Estimates for ideal, clean interfaces

We ran ML-estimated r2SCAN+rVV10 on C2/m Hf2Te(001) on P-3m1 CaMg2Bi2(10-11) (remark: this method failed a lab check: work of separation) and found that its interfacial work of separation is 0.68 J/m².

When R-3c Ni3C(01-12) on Im-3m W(110) is calculated with ML-estimated r2SCAN+rVV10, the interfacial work of separation is 5.23 J/m².

When a film of hexagonal Ta3AlC2(0001) on monoclinic As2Te3(201) is calculated with ML-estimated r2SCAN+rVV10 (remark: this method failed a lab check: work of separation), the interfacial work of separation is 2.76 J/m².

We ran ML-estimated r2SCAN+rVV10 on a film of cubic Laves phase PrMg2(111) on hexagonal YSi2(10-11) and found that its interfacial work of separation is 2.03 J/m².

When a film of hexagonal Ru2B3(10-12) on hexagonal TaS2(0001) is calculated with ML-estimated r2SCAN+rVV10, the interfacial work of separation is 1.6 J/m².

When a film of L12 ScRh3(110) on cubic LaMg(111) is calculated with ML-estimated r2SCAN+rVV10, the interfacial work of separation is 3.82 J/m².

We ran ML-estimated r2SCAN+rVV10 on Fd-3m YRh2(100) on Cmcm CrB(010) and found that its interfacial work of separation is 3.7 J/m².

When a film of marcasite-type OsSb2(110) on tetragonal CdZnTe2(112) [zincblende (110)] is calculated with ML-estimated r2SCAN+rVV10, the interfacial work of separation is 0.54 J/m².

When a film of cubic FeS2(100) on kesterite-type Cu2ZnSnS4(100) is calculated with ML-estimated r2SCAN+rVV10, the interfacial work of separation is 0.92 J/m².

We ran ML-estimated r2SCAN+rVV10 on a film of cubic LaNi2(100) on monoclinic MgV2O6(10-1) (remark: this method failed a lab check: work of separation) and found that its interfacial work of separation is 2.76 J/m².

When a film of L12 ScRh3(100) on tetragonal YSi2(001) is calculated with ML-estimated r2SCAN+rVV10, the interfacial work of separation is 6.27 J/m².

When a film of body-centered cubic Na(110) on cubic MgPd(100) is calculated with ML-estimated r2SCAN+rVV10, the interfacial work of separation is 1.76 J/m².